Learned estimates of DFT results for known or invented materials (not simulated directly).

Calculations on amorphous Zr0.59La0.26Ti0.15Ox with ML-r2SCAN+rVV10 (remark: a learned potential made the glass) yield a per-atom formation energy of -3.67 eV atom⁻¹.

With ML-r²SCAN, we obtain for amorphous Fe–Co–B–Te (46 at.% Fe, 10 at.% Co, 32 at.% B and 12 at.% Te) (remark: a learned potential made the glass) a per-atom formation energy of 0.08 eV atom⁻¹.

With ML-r2SCAN+rVV10, we obtain for amorphous Sr0.61In0.21Sn0.18Ox (remark: a learned potential made the glass) a per-atom formation energy of -2.49 eV atom⁻¹.

With ML-r2SCAN+rVV10, we obtain for amorphous B55Ni24Zr21 oxide (remark: a learned potential made the glass) a per-atom formation energy of -2.65 eV atom⁻¹.

With ML-r2SCAN+rVV10, we obtain for amorphous Si-Al-O-N (cation ratio Si:Al = 75:25, N/(N+O) = 0.71) (remark: a learned potential made the glass) a per-atom formation energy of -1.62 eV atom⁻¹.

Calculations on amorphous Ga52O48 with ML-r2SCAN+rVV10 (remark: a learned potential made the glass) yield a per-atom formation energy of -1.65 eV atom⁻¹.

With ML-r2SCAN+rVV10, we obtain for amorphous Al70Si30 oxynitride with 11% N (remark: a learned potential made the glass) a per-atom formation energy of -2.89 eV atom⁻¹.

Calculations on amorphous Al–N–H (36 at.% Al, 47 at.% N and 17 at.% H, density 2.310 g/cm³) with ML-r2SCAN+rVV10 (remark: a learned potential made the glass) yield a per-atom formation energy of -1.33 eV atom⁻¹.

With ML-r²SCAN, we obtain for W–P glass (84 at.% W and 16 at.% P) (remark: a learned potential made the glass) a per-atom formation energy of 0.24 eV atom⁻¹.

Calculations on amorphous NbTaOx (Nb:Ta = 54:46) with ML-r2SCAN+rVV10 (remark: a learned potential made the glass) yield a per-atom formation energy of -2.92 eV atom⁻¹.

Calculations on amorphous Si81Sr19 oxynitride with 21% N with ML-r2SCAN+rVV10 (remark: a learned potential made the glass) yield a per-atom formation energy of -2.61 eV atom⁻¹.

Calculations on amorphous Hf0.65La0.14Zr0.13Y0.08Ox with ML-r2SCAN+rVV10 (remark: a learned potential made the glass) yield a per-atom formation energy of -3.76 eV atom⁻¹.

With ML-r²SCAN, we obtain for Y–Co–Fe–B glass (29 at.% Y, 26 at.% Co, 11 at.% Fe and 34 at.% B) (remark: a learned potential made the glass) a per-atom formation energy of -0.14 eV atom⁻¹.

With ML-r2SCAN+rVV10, we obtain for amorphous Ge–Te–Se (47 at.% Ge, 20 at.% Te and 33 at.% Se) (remark: a learned potential made the glass) a per-atom formation energy of -0.05 eV atom⁻¹.

Calculations on amorphous Bi68W32 oxide with ML-r2SCAN+rVV10 (remark: a learned potential made the glass) yield a per-atom formation energy of -1.76 eV atom⁻¹.

Calculations on amorphous Te0.63P0.22B0.15Ox with ML-r2SCAN+rVV10 (remark: a learned potential made the glass) yield a per-atom formation energy of -1.53 eV atom⁻¹.

With ML-r2SCAN+rVV10, we obtain for amorphous Si-Zr-O-N (cation ratio Si:Zr = 82:18, N/(N+O) = 0.66) (remark: a learned potential made the glass) a per-atom formation energy of -1.75 eV atom⁻¹.

Calculations on amorphous In47Al27Zn19Sn7 oxide with ML-r2SCAN+rVV10 (remark: a learned potential made the glass) yield a per-atom formation energy of -2.13 eV atom⁻¹.

With ML-r2SCAN+rVV10, we obtain for amorphous tin zinc indium oxide (Sn0.45Zn0.38In0.17O1.535) (remark: a learned potential made the glass) a per-atom formation energy of -1.70 eV atom⁻¹.

Calculations on amorphous W83Nb17 oxide with ML-r2SCAN+rVV10 (remark: a learned potential made the glass) yield a per-atom formation energy of -2.28 eV atom⁻¹.

Calculations on amorphous Ge0.45Nb0.3Zr0.25Ox with ML-r2SCAN+rVV10 (remark: a learned potential made the glass) yield a per-atom formation energy of -2.54 eV atom⁻¹.

With ML-r2SCAN+rVV10, we obtain for amorphous zinc indium gallium oxide (Zn0.55In0.42Ga0.03O1.225) (remark: a learned potential made the glass) a per-atom formation energy of -1.66 eV atom⁻¹.

Calculations on amorphous As–Te–S (24 at.% As, 65 at.% Te and 11 at.% S) with ML-r2SCAN+rVV10 (remark: a learned potential made the glass) yield a per-atom formation energy of 0.10 eV atom⁻¹.

Calculations on amorphous W18Ni36P29Ta17 with ML-r²SCAN (remark: a learned potential made the glass) yield a per-atom formation energy of -0.33 eV atom⁻¹.